Estimated by a model fitted to DFT

1. MoSi2 (101) [I4/mmm]/IrSi (101) [Pnma] interface: surrogate r2SCAN+rVV10 work of separation 4.6 J/m²
2. MgCu2 (110) [Fd-3m]/Cs (110) [Im-3m] interface: surrogate r2SCAN+rVV10 work of separation 0.8 J/m²
3. Mo (110) [Im-3m]/Pd4S (100) [P-421c] interface: surrogate r2SCAN+rVV10 work of separation 4.6 J/m²
4. film of TiN (001) on MgGa2O4 (001): surrogate r2SCAN+rVV10 (remark: this method failed a lab check: a work of adhesion's change between two substrates) work of separation 2.1 J/m²
5. Ru(0001) on TiSi(110) (FeB structure): surrogate r2SCAN+rVV10 (remark: this method has passed no lab check, and failed one on pairs that react) work of separation 4.3 J/m²
6. P4/mmm CoPt(001) on Fm-3m SnTe(100): surrogate r2SCAN+rVV10 (remark: this method failed a lab check: work of separation) work of separation 2.5 J/m²
7. Fm-3m Pd(100) on Fm-3m Na2Se(111): surrogate r2SCAN+rVV10 (remark: this method failed a lab check: work of separation) work of separation 0.9 J/m²
8. Mo5Si3 (110) [I4/mcm]/NbSi2 (10-10) [P6222] interface: surrogate r2SCAN+rVV10 work of separation 3.9 J/m²